These calculated values have been blurred a little, so none is exact

## α-Al2O3 in R-3c, Ga on Al's site next to Mg on Al's site
approximate HSE06 results
transition level ε(0/1-) measured from the VBM: 0.94 eV

## cubic Y2O3 in Ia-3, interstitial O next to interstitial O
approximate HSE06 results
Eb for neutral defects (> 0 is attractive): -0.19 eV

## hexagonal La2O3 in P-3m1, trigonal, Y substituting for La neighboring N substituting for O (Y_{La}–N_{O})
approximate HSE06 results
remark: the host may rearrange around N_O–Y_La(+5); N_O–Y_La(+5) may not be converged; the host may rearrange around N_O–Y_La(+4)
transition level ε(5+/4+) measured from the VBM: 1.46 eV

## alpha-quartz SiO2, Sn substituting for Si neighboring S substituting for O (Sn_{Si}–S_{O})
approximate HSE06 results
Eb for EF at midgap (> 0 is attractive): 1.2 eV

## monoclinic ZrO2 in P21/c, monoclinic, Ge substituting for Zr neighboring Ca substituting for Zr (Ge_{Zr}–Ca_{Zr})
approximate HSE06 results
Eb for (Ca_{Zr}-Ge_{Zr})^4- formed from Ca_{Zr}^2- + Ge_{Zr}^2- (> 0 is attractive): -0.58 eV

## HfSiO4 in I41/amd, S migration by the vacancy mechanism, zircon-type, on O's site, paired with a vacancy of O, charge 0
approximate r2SCAN results
remark: At the highest saddle the closed shell isn't the lowest electronic state
three-dimensional migration energy: 4.53 eV

## rutile SnO2 in P42/mnm, tetragonal, F substituting for O neighboring Al substituting for Sn (F_{O}–Al_{Sn})
approximate HSE06 results
Eb for (Al_{Sn}-F_{O})^0 formed from Al_{Sn}^1- + F_{O}^1+ (> 0 is attractive): 0.29 eV

## diamond cubic Si, interstitial Ni atom neighboring a substitutional B dopant (Ni_{i}–B_{Si})
approximate HSE06 results
Eb for EF at the VBM (> 0 is attractive): 0.57 eV

## C in Fd-3m, B migration by the vacancy mechanism, diamond-cubic, on C's site, paired with a vacancy of C, charge -1, unpaired electrons: 2
approximate r2SCAN results
three-dimensional migration energy: 4.67 eV

## Ge-I, substitutional In dopant neighboring a substitutional Ga dopant (In_{Ge}–Ga_{Ge})
approximate HSE06 results
Eb for (Ga_{Ge}-In_{Ge})^2- formed from Ga_{Ge}^1- + In_{Ge}^1- (> 0 is attractive): -0.74 eV

## HfO2 in Pca21, orthorhombic, Sr substituting for Hf neighboring Mg substituting for Hf (Sr_{Hf}–Mg_{Hf})
approximate HSE06 results
remark: the host may rearrange around Mg_Hf–Sr_Hf(-2)
transition level ε(2-/4-) measured from the VBM: 2.09 eV

## wurtzite GaN, S substituting for N neighboring As substituting for N (S_{N}–As_{N})
approximate HSE06 results
Eb for (As_{N}-S_{N})^2+ formed from As_{N}^1+ + S_{N}^1+ (> 0 is attractive): -0.38 eV

## cubic CaF2, O substituting for F neighboring Na substituting for Ca (O_{F}–Na_{Ca})
approximate HSE06 results
remark: the host may rearrange around Na_Ca–O_F(0)
Eb for neutral defects (> 0 is attractive): 2.42 eV

## rutile TiO2 in P42/mnm, Al on Ti's site next to a vacancy of O
approximate HSE06 results
remark: sensitive to the host's soft mode
Eb for neutral defects (> 0 is attractive): 2.77 eV

## molybdenite (MoS2) in P63/mmc, hexagonal, F substituting for S neighboring C substituting for S (F_{S}–C_{S})
approximate HSE06 results
transition level ε(0/1-) measured from the VBM: 0.56 eV

## α-quartz GeO2 in P3121, trigonal, Hf substituting for Ge neighboring F substituting for O (Hf_{Ge}–F_{O})
approximate HSE06 results
Eb for EF at midgap (> 0 is attractive): 0.45 eV

## zinc-blende GaSb in F-43m, cubic, antimony–gallium divacancy (V_{Sb}–V_{Ga})
approximate HSE06 results
remark: v_Sb can rearrange into a lower defect
Eb for (V_{Ga}-V_{Sb})^0 formed from V_{Ga}^1- + V_{Sb}^1+ (> 0 is attractive): 2.4 eV

## ordered Hf0.5Zr0.5O2 in Pc, monoclinic, F substituting for O neighboring Al substituting for Zr (F_{O}–Al_{Zr}), compositionally ordered alloy
approximate HSE06 results
Eb for (Al_{Zr}-F_{O})^0 formed from Al_{Zr}^1- + F_{O}^1+ (> 0 is attractive): 0.83 eV

## 4H-SiC, C self-interstitial neighboring a Si-on-C antisite defect (C_{i}–Si_{C})
approximate HSE06 results
remark: Si_C–C_i(+4) has rearranged away from the named sites; Si_C–C_i(+4) may not be converged; Si_C–C_i(+2) has rearranged away from the named sites
transition level ε(4+/2+) measured from the VBM: 1.27 eV

## In2O3 in Ia-3, cubic, diffusion of the F_{O}-V_{O} complex, bixbyite, q=+1
approximate r2SCAN results
remark: r2SCAN's barrier changed by -0.48 eV from the smaller supercell to the larger, so it may not be converged in the cell's size; The final single points moved r2SCAN's barrier by +0.17 eV, so it depends on the k-points, or on which electronic state a run finds; At the lowest form or the saddle a carrier is only weakly bound, and spreads over much of the supercell
three-dimensional migration energy: 1.47 eV

## ZnSe in F-43m, cubic, S interstitial migration, zinc-blende, q=0
approximate HSE06 results
three-dimensional migration energy: 0.52 eV

## wurtzite AlN, C substituting for N neighboring C substituting for N (C_{N}–C_{N})
approximate HSE06 results
Eb for EF at midgap (> 0 is attractive): -0.61 eV

## beta-Si3N4 in P63/m, B on Si's site next to C on N's site
approximate HSE06 results
Eb for neutral defects (> 0 is attractive): 0.81 eV

## zinc-blende Si0.5Ge0.5 in F-43m, cubic, P substituting for Si neighboring P substituting for Ge (P_{Si}–P_{Ge}), compositionally ordered alloy
approximate HSE06 results
remark: P_Ge–P_Si can rearrange into a lower defect; P_Si(+1) can rearrange into a lower defect
Eb for neutral defects (> 0 is attractive): 1 eV